# Surrogate-model predictions

Calculations on Na3Pt9B5 [Cmcm] with ML-r2SCAN yield a predicted band-gap energy of 0.00 eV. Calculations on monoclinic LiIn3GaP3SeS [P2] with ML-r2SCAN+rVV10 yield a predicted band-gap energy of 1.37 eV. With ML-r2SCAN, we obtain for tetragonal W3TaSi8 [P4/mmm] a predicted band-gap energy of 0.00 eV. Calculations on rhombohedral LiSc7SeS7 [R3m] with ML-r2SCAN yield a predicted band-gap energy of 0.00 eV. With ML-r2SCAN, we obtain for trigonal Y3Mg50Hf [P3m1] a predicted band-gap energy of 0.00 eV. With ML-r2SCAN+U, we obtain for monoclinic HfFe2Co2SiSe4O4 [P21] a predicted band-gap energy of 1.14 eV. With ML-r2SCAN, we obtain for Mg4Zr4Ti2Mo6Bi2C9 [C2/m] a predicted band-gap energy of 0.00 eV. With ML-r2SCAN+rVV10, we obtain for monoclinic MgZn2Ag6Ge3S12 [P21] a predicted band-gap energy of 1.52 eV. Calculations on tetragonal Zn4MnRuO8 [P4/mmm] with ML-r2SCAN+U yield a predicted band-gap energy of 0.12 eV. Calculations on tetragonal Hf2MgRh [P4/mmm] with ML-r2SCAN yield a predicted band-gap energy of 0.00 eV. Calculations on Ni20Hg3Au6 [Fm-3m] with ML-r2SCAN yield a predicted band-gap energy of 0.00 eV. With ML-r2SCAN+rVV10, we obtain for orthorhombic CsKTaTlBr10 [P212121] a predicted band-gap energy of 1.53 eV. Calculations on monoclinic CsTb5S8 [C2/m] with ML-r2SCAN+rVV10 (remark: 4f levels left out) yield a predicted band-gap energy of 2.36 eV. Calculations on triclinic CsTiInAgCl8 [P-1] with ML-r2SCAN+U+rVV10 yield a predicted band-gap energy of 1.63 eV. Calculations on monoclinic CsKCoBr4 [P21/m] with ML-r2SCAN+U+rVV10 yield a predicted band-gap energy of 3.29 eV. Calculations on orthorhombic Ga7Cr8Sb8PoSe48 [Cmm2] with ML-r2SCAN+U yield a predicted band-gap energy of 0.00 eV.